Machine-learning estimates, not calculations

We ran surrogate HSE06 on P on F's site next to interstitial H in CaF2 (Fm-3m) and found that its binding energy with the Fermi level at the conduction band's bottom is -0.55 eV.

We ran ML-HSE06 on the F_O-Ti_Sn complex in rutile SnO2 and found that its binding energy of the +2 complex is -0.03 eV.

When an extra F atom between lattice sites as a nearest neighbour of Ti substituting for Mo in bulk 2H-MoS2 is calculated with surrogate HSE06, the defect-pair binding energy for Ti_Mo(0) + F_i(-1) → Ti_Mo–F_i(-1) is 0.4 eV.

We ran ML-predicted HSE06 on Ga on O's site next to interstitial Cr in beta-Ga2O3 (C2/m) and found that its charge-conserving binding energy for Ga_O(-1) + Cr_i(+1) → Ga_O–Cr_i(0) is 1.37 eV.

When Cd on Ge's site next to vanadium (V, which isn't a vacancy) on Ge's site in zinc-blende SiGe (F-43m) (an ordered alloy) is calculated with estimated HSE06, the binding energy (positive if they attract) (Fermi level at the conduction band's bottom) is -0.41 eV.

We ran ML-predicted HSE06 on a nearest-neighbor pair of interstitial Fe and W replacing a Hf atom in monoclinic HfO2 (P21/c) and found that its equilibrium binding energy at mid-gap is 0.15 eV.

When the first-neighbour pair formed by one K atom in an interstitial position and Sr substituting for B in c-BN is calculated with ML-predicted HSE06, the binding energy (positive if they attract) (Sr_B(0) + K_i(+1) → Sr_B–K_i(+1)) is 0.85 eV.

When C on the O sublattice directly beside Hf occupying one Cu site in cuprite Cu2O is calculated with ML-HSE06, the energy lowering upon pairing, C_O(-1) + Hf_Cu(0) → C_O–Hf_Cu(-1) is 1.49 eV.

When the Mg_Ga-Fe_i pair in wurtzite GaN (P63mc) is calculated with ML-predicted HSE06, the binding energy (positive if they attract) (Mg_Ga(-1) + Fe_i(+3) → Mg_Ga–Fe_i(+2)) is 2 eV.

We ran ML-predicted HSE06 on substitutional Mg on the W site in the first coordination shell of substitutional Sc on the W site in bulk 2H-WS2 and found that its Fermi-level-dependent binding energy at the valence band's top is 0.86 eV.

When Si on Sc's site next to interstitial Na in bixbyite Sc2O3 is calculated with surrogate HSE06, the binding energy for Si_Sc(-1) + Na_i(+1) → Si_Sc–Na_i(0) is 0.88 eV.

When a complex of an As_i interstitial and an extra, interstitial Li atom in zinc-blende GaAs (F-43m) is calculated with surrogate HSE06, the association energy for As_i(0) + Li_i(+1) → As_i–Li_i(+1) is 0.32 eV.